# Neural-network predictions for possibly hypothetical materials

ML-HSE06 gives ZnTe3O6 [Pmn2_1, No. 31] an electronic permittivity of 4.50.

ML-HSE06 gives LaY18B2As9O18 [P21] an electronic permittivity of 6.56.

ML-r2SCAN0 gives Rh4Ba3O9 [Cm] an electronic permittivity of 5.42.

ML-HSE06 gives CaY2Ag2SnSe7 [Amm2, No. 38] an electronic permittivity of 7.29.

ML-r2SCAN gives K4Al4Hf2Nb4WO25 [P1, No. 1] an electronic permittivity of 3.61.

ML-PBE0 gives MnBr2 [Fd-3m] an electronic permittivity of 3.54.

ML-r2SCAN gives Ba2SrZr6O12N2 [P-3, No. 147] an electronic permittivity of 4.69.

ML-HSE06 gives Cs3RbUHgCl11 [Pm] an electronic permittivity of 2.80.